# Output of a DFT surrogate for real and hypothetical materials

| compound | symmetry | theory | remark | predicted E<sub>g</sub> [eV] |
|---|---|---|---|---|
| EuCu2NiSe4 | Ama2 | ML-HSE06 | - | 0.00 |
| monoclinic Ca<sub>3</sub>ScAlSiS<sub>8</sub> | P2<sub>1</sub>/c | ML-HSE06 | - | 3.50 |
| rhombohedral Cs<sub>2</sub>Na<sub>2</sub>TeAs<sub>12</sub>Se | R-3m | ML-evGW0 | - | 2.03 |
| InTi2AsS8 | C222 | ML-HSE06 | - | 1.09 |
| BaSr2IrO5 | Immm | ML-HSE06 | - | 0.23 |
| triclinic KTlGeSeS<sub>2</sub> | P-1 | ML-HSE06 | - | 2.50 |
| monoclinic K<sub>8</sub>Pb<sub>3</sub>SnCl<sub>16</sub> | C2/m | ML-G0W0 with spin-orbit coupling | - | 4.76 |
| CaMg2Se3 | P-3m1 | ML-DD-r²SCANH with spin-orbit coupling | - | 3.65 |
| rhombohedral ScHf<sub>3</sub>P<sub>2</sub>S<sub>4</sub> | R-3m | ML-HSE06 | - | 0.00 |
| monoclinic YMg₂(ErO₃)₂(OH) | C2, No. 5 | ML-HSE06 with spin-orbit coupling | 4f levels left out | 5.75 |
| CdGeWS2O12 | R3c | ML-HSE06 | - | 4.25 |
| Tl4CeTe4 | C2/m | ML-HSE06 | - | 0.88 |
| tetragonal Bi<sub>2</sub>SnTe<sub>4</sub> | P-42m | ML-HSE06 | - | 0.37 |
| monoclinic Zr<sub>2</sub>Ti<sub>4</sub>Ge<sub>3</sub>W<sub>3</sub>N<sub>18</sub> | Cc | ML-HSE06 | - | 2.09 |
| cubic sodium gallate (NaGaO<sub>2</sub>) | Fd-3m | ML-DD-RSH-CAM | - | 6.31 |
| Al36TeSe35 | P3m1 | ML-HSE06+D3 | - | 1.85 |
| cubic MoMn<sub>3</sub>N<sub>2</sub> | Pm-3m | ML-HSE06 | - | 0.00 |
| trigonal Th<sub>3</sub>W<sub>4</sub>S<sub>14</sub> | P312 | ML-HSE06 | - | 1.58 |
| orthorhombic Mg<sub>3</sub>In<sub>2</sub>Ge<sub>2</sub> | Immm | ML-HSE06 | - | 0.00 |
| cubic AlSn<sub>3</sub>Pb<sub>4</sub> | P4<sub>3</sub>32 | ML-HSE06 | - | 0.00 |
| monoclinic In<sub>2</sub>AlSbSe<sub>6</sub> | C2/c | ML-HSE06 | - | 1.81 |
| monoclinic Ca<sub>2</sub>WSO<sub>8</sub> | P2 | ML-DD-RSH-CAM with spin-orbit coupling | - | 6.98 |
| rhombohedral Cd<sub>3</sub>Al<sub>2</sub>Se<sub>6</sub> | R-3m | ML-DD-r²SCANH with spin-orbit coupling | - | 1.75 |
| Tl4In3AlO8 | P63/mmc | ML-HSE06 | - | 1.51 |